Estimates only: a machine-learned model predicted what each named method would give, and no value below is a calculation or measurement. Some random noise has been added.

Question: For a vacancy with one Al on neighbouring lattice sites in Si with interstitial S attached, what is the neutral-interstitial binding energy in ML-estimated HSE06? Answer: about 4.8 eV.
The ML-estimated r2SCAN+rVV10 functional places the relaxed separation energy per unit area for the Cu(111)/rock salt-type TiN(001) boundary decorated with Cl at a dose of 4.2e14 cm^-2 (remark: this method has passed no lab check, and failed one on pairs that react) at about 0.8 J/m2.
Estimated interface segregation energy (lowest-energy interface site minus semiconductor bulk site) for amorphous Nb2O5 on Si(001) with the Zr_i defect at the interface (remark: an idealized interface; a learned potential made the glass) (ML-estimated r2SCAN): about -1.6 eV.
When Zn on the Si sublattice at the interface between TaC and SiGe(110) (remark: an idealized interface) is treated with ML-estimated r2SCAN, the interfacial segregation energy is about -0.76 eV.
For reference, the ML-estimated HSE06 defect-pair binding energy for a complex of a single Zr interstitial and a single Cu interstitial at nearest-neighbour separation in SiGe (remark: all defects neutral) is 0.60 eV.
With the ML-estimated HSE06 functional, the pairwise binding energy for a single Sb atom replacing Zr directly beside the Au_Zr substitutional defect in ZrO2 (P21/c) (remark: all defects neutral) works out to about 3.63 eV.
Here the work of separation (relaxed, with the impurity staying on whichever surface gives the lower energy) for PtCoO2(01-12) (delafossite structure) coated with Au(001), with Mn impurities at 9.3e14 cm⁻² at the boundary (remark: not checked against measurements) is given by ML-estimated r2SCAN as about 1.92 J/m².
We consider the amorphous SiO1.22N0.52/Si(001) heterointerface hosting the C_Si substitutional defect (remark: an idealized interface; a learned potential made the glass), for which the ML-estimated r2SCAN dopant segregation energy (best interface site relative to the semiconductor interior, negative if the interface is preferred) is -0.7 eV.
The ML-estimated r2SCAN value of the relaxed work of separation (impurity left on the energetically preferred surface) for an interface holding 5.9 atoms/nm² of N between Ag(111) and TaN-ended ε-Fe2N-type Ta2N(-12-11) (remark: not checked against measurements) is 1.2 J/m².
Checked the ML-estimated HSE06 pair binding strength (energy by which the neutral pair lies below its separate neutral constituents) for a single Mn atom replacing W and an adsorbed F atom side by side in monolayer WS2 and got 1.60 eV.
Here the pair dissociation energy (energy needed to split the neutral pair into isolated neutral defects) for zinc-blende AlAs with substitutional P on the As site sitting right next to one Al atom in an interstitial position is given by ML-estimated HSE06 as 0.4 eV.
The segregation energy (minimum dopant energy over interface sites minus its energy within the semiconductor) that ML-estimated r2SCAN assigns to Ti3Rh5 on Si(110) with one Cu atom in an interstitial position at the interface (remark: an idealized interface) is -1.53 eV.
The ML-estimated HSE06 value of the pair binding energy (energy of the isolated neutral defects minus that of the neutral pair) for the nearest-neighbour pair of the In-on-Ga substitution and Sn on the Ga sublattice in zinc-blende GaP is 0.5 eV.
When substitutional Zr on the C site paired with one O atom in an interstitial position at nearest-neighbour distance in C (Fd-3m) is treated with ML-estimated HSE06, the binding energy (energy released when two neutral defects form a neutral pair) is 3.1 eV.
The ML-estimated r2SCAN prediction for the segregation energy (negative when the best interface site is more stable than a site inside the semiconductor) of an interstitial Zr atom at an interface site in the YNi/Ge(110) stack (remark: an idealized interface) is -1.9 eV.
For the Sn_Ge substitutional defect at an interface site in the VIr3 (relaxed from COD 1538096)/Ge(001) stack (remark: an idealized interface), the ML-estimated r2SCAN segregation energy (energy change on moving the dopant from inside the semiconductor to its most stable interface site) is about -0.2 eV.
The ML-estimated HSE06 value of the pairing energy (isolated neutral defects minus neutral pair, positive if bound) for C on the Y sublattice and the Zr_i defect in adjacent positions in the bixbyite Y2O3 lattice is 6.8 eV.
